amorphous Ta₀.₁₆Si₀.₁₁B₀.₁₃P₀.₆
functional: ML-r2SCAN
remark: a learned potential made the glass
density: 5.64 g/cm³

amorphous Zn₀.₆₃In₀.₁₇Sn₀.₁₄Ga₀.₀₆O₁.₂₅₅
functional: ML-r2SCAN+rVV10
remark: a learned potential made the glass
density: 6.05 g/cm³